Machine-learning estimates, not calculations

{"compound": "rutile GeO2", "system": "W on Ge's site next to interstitial N", "method": "ML-estimated HSE06", "charge-conserving binding energy for W_Ge(+1) + N_i(0) → W_Ge–N_i(+1) [eV]": 1.77}